Rough figures, taken from calculations and perturbed at random

According to approximate HSE06 hybrid DFT, a Sn substitutional on In adjacent to a native O interstitial (Sn_{In}–O_{i}) in InGaZnO4 [P2/m, no. 10] (an ordered alloy) has a transition level above valence band (+2/+1) of 0.3 eV.
At the approximate HSE06 hybrid DFT level, Sr on Zr's site next to Ta on Zr's site in monoclinic ZrO2 [P21/c] (remark: the host may rearrange around Sr_Zr–Ta_Zr(+1)) shows a transition level above valence band (+1/-1) of 0.95 eV.
According to approximate HSE06 hybrid DFT, La on Hf's site next to Lu on Hf's site in monoclinic HfO2 [P21/c] (remark: the host may rearrange around La_Hf–Lu_Hf(+1); the host may rearrange around La_Hf–Lu_Hf(0)) has a transition level above valence band (+1/0) of 0.99 eV.
According to approximate HSE06 hybrid DFT, a C substitutional on Ga adjacent to a C substitutional on Ga (C_{Ga}–C_{Ga}) in GaN has a transition level above valence band (-1/-2) of 3.21 eV.
According to approximate HSE06 hybrid DFT, a C substitutional on O adjacent to a Hf substitutional on Si (C_{O}–Hf_{Si}) in α-quartz SiO2 (remark: C_O–Hf_Si(+3) has rearranged away from the named sites; C_O–Hf_Si(+3) may not be converged; C_O–Hf_Si(+2) may not be converged; the host may rearrange around C_O–Hf_Si(+2); the host may rearrange around C_O–Hf_Si(+3)) has a transition level above valence band (+3/+2) of 0.49 eV.
At the approximate HSE06 hybrid DFT level, P on Si's site next to a vacancy of Si in 4H-SiC [P63mc] (remark: P_Si–v_Si can rearrange into a lower defect) shows a transition level above valence band (0/-1) of 1.92 eV.
According to approximate HSE06 hybrid DFT, a Sb vacancy defect (Vac_{Sb}) in GaSb (remark: v_Sb can rearrange into a lower defect; at or just beyond a band edge in HSE06) has a transition level above valence band (+3/+1) of -0.36 eV.